Approximate values from a learned model for possibly hypothetical materials:

## Al8Zr3 (110) [Im-3m, No. 229]
ML-r2SCAN+rVV10 results
electron work function: 4.17 eV

## Cu8Zn (112) [I4/mmm, No. 139]
ML-r²SCAN results
electron work function: 4.80 eV

## As4Se3 [P-31m], (0001) surface
ML-r²SCAN results
electron work function: 4.78 eV

## B4VY (20-21) [P6/mmm, No. 191]
ML-r²SCAN results
electron work function: 3.47 eV